Estimated by a model fitted to DFT

[ML-HSE06 hybrid DFT] zinc telluride (ZnTe), interstitial Ti diffusion, neutral charge state: migration barrier = 1.18 eV
[ML-predicted HSE06 hybrid DFT] aluminium nitride (AlN), Cd-As pair (CdAl–AsN): pair binding energy (positive means attraction) for As_N⁰ + Cd_Al⁻ → (As_N-Cd_Al)⁻ = -0.01 eV
[surrogate r2SCAN meta-GGA] θ-aluminium oxide in C2/m, interstitial Ta diffusion, neutral charge state: migration barrier = 0.83 eV
[ML-predicted r2SCAN meta-GGA] C54 titanium disilicide in Fddd, interstitial F diffusion: migration barrier = 0.99 eV
[ML-HSE06 hybrid DFT] cubic diamond (carbon), O-Mg pair (Oᵢ–Mg_C): pair binding energy (positive means attraction) for neutral pair from neutral constituents = 4 eV
[surrogate HSE06 hybrid DFT] monoclinic hafnium dioxide in P2₁/c, Y-Cu pair (YHf–CuHf) (remark: shallow levels aren't counted): (2-/3-) triple acceptor level above the valence band = 2.32 eV
[ML-r2SCAN meta-GGA] germanium (Ge), interstitial Ru diffusion, neutral charge state: migration barrier = 0.81 eV
[ML-estimated HSE06 hybrid DFT] zinc monoxide (ZnO), Si-Ge pair (SiO–GeZn): pair binding energy (positive means attraction) for Ge_Zn²⁺ + Si_O⁰ → (Ge_Zn-Si_O)²⁺ = 0.81 eV
[ML-HSE06 hybrid DFT] low quartz (silicon(IV) oxide), Sc-F pair (ScSi–FO): pair binding energy (positive means attraction) for E_F at the VBM = 1.25 eV
[ML-predicted HSE06 hybrid DFT] hexagonal lanthanum(III) oxide in P3̄m1, Mn-Be pair (MnLa–BeLa) (remark: shallow levels aren't counted): (4-/5-) transition level above the valence band = 5.28 eV
[estimated HSE06 hybrid DFT] rhombohedral perovskite lanthanum aluminum oxide, O-S pair (Oᵢ–S_O) (remark: shallow levels aren't counted): (6+/4+) transition level above the valence band = 0.58 eV
[surrogate HSE06 hybrid DFT] m-zirconium oxide, H-Si pair (Hᵢ–Si_Zr) (remark: shallow levels aren't counted): (+/-) transition level above the valence band = 3.61 eV
[ML-estimated HSE06 hybrid DFT] rutile tin(IV) oxide, Mg-F pair (MgSn–FO) (remark: shallow levels aren't counted): (+/0) donor level above the valence band = 0.63 eV
[surrogate HSE06 hybrid DFT] indium gallium zinc oxide (InGaZnO₄) in P2/m, O-In pair (Oᵢ–In_Ga), an ordered alloy: pair binding energy (positive means attraction) for neutral pair from neutral constituents = -0.13 eV
[ML-HSE06 hybrid DFT] disilicon dinitride oxide (Si₂N₂O) in Cmc2₁, Re-C pair (ReSi–CN): pair binding energy (positive means attraction) for C_N⁻ + Re_Si⁻ → (C_N-Re_Si)²⁻ = -0.66 eV
[ML-predicted HSE06 hybrid DFT] cubic boron monoarsenide in F4̄3m, C-F pair (Cᵢ–F_As) (remark: shallow levels aren't counted): (+/0) donor level above the valence band = 0.53 eV
[surrogate HSE06 hybrid DFT] SiC in F-43m, Mg migration by the interstitial mechanism, 3C, charge +2: migration barrier = 2.56 eV
[ML-HSE06 hybrid DFT] rutile titanium(IV) oxide, N-La pair (NO–LaTi): pair binding energy (positive means attraction) for La_Ti⁻ + N_O⁵⁺ → (La_Ti-N_O)⁴⁺ = 0.53 eV
[surrogate HSE06 hybrid DFT] cubic Sc2O3 in Ia-3, Ta on Sc's site next to interstitial Be: pair binding energy (positive means attraction) for Ta_Sc²⁻ + Beᵢ⁰ → (Ta_Sc-Beᵢ)²⁻ = 1.08 eV
[ML-predicted HSE06 hybrid DFT] elemental silicon (Si), pair made of the N interstitial and a substitutional vanadium impurity: pair binding energy (positive means attraction) for neutral pair from neutral constituents = 1.51 eV
[estimated r2SCAN meta-GGA] zincblende zinc(II) sulfide in F4̄3m, interstitial Sn diffusion, 4+ charge state: migration barrier = 1.88 eV
[surrogate HSE06 hybrid DFT] bixbyite indium sesquioxide, C-Ta pair (Cᵢ–Ta_In) (remark: shallow levels aren't counted): (6+/4+) transition level below the conduction band = 1.56 eV
[ML-predicted HSE06 hybrid DFT] gallium mononitride (GaN), Ti-Fe pair (TiGa–FeGa): pair binding energy (positive means attraction) for Fe_Ga⁰ + Ti_Ga⁺ → (Fe_Ga-Ti_Ga)⁺ = 0.07 eV
[ML-estimated HSE06 hybrid DFT] zircon-type ZrSiO₄, S-Na pair (SO–NaSi) (remark: shallow levels aren't counted): (-/3-) transition level above the valence band = 3.39 eV